Surrogate-model predictions

Q: What does ML-estimated r2SCAN+rVV10 give for a film of tetragonal BaWO4(001) on cubic Rb2O(111)?
A: The ideal work of separation (W_sep) is 0.39 J/m2.

Q: What does ML-estimated r2SCAN+rVV10 give for a film of hexagonal MnAs(10-11) on cubic Si(111) (remark: this method failed a lab check: work of separation)?
A: The ideal work of separation (W_sep) is 2.19 J/m2.